# Values estimated by a neural network for possibly hypothetical materials (not simulated directly)

Calculations on non-crystalline S0.61As0.25Si0.14 with an ML model of a learned potential yield a volumetric mass density of 2.38 g/cm³.
Calculations on O vacancy (V_O) diffusion in monoclinic Pb2Zr3O8 in C2/m (ion charge: -2, path: the easiest) with ML-r2SCAN+rVV10 on a learned potential's paths yield an Em of 0.81 eV.
Calculations on trigonal LaMnIn2RhSe3 in P3m1 with ML-r²SCAN yield a predicted VBM–CBM gap of 0.00 eV.
With ML-r²SCAN, we obtain for Cr2Ge in I4/mmm a mean linear CTE at 300 K of 16.0 10⁻⁶/K.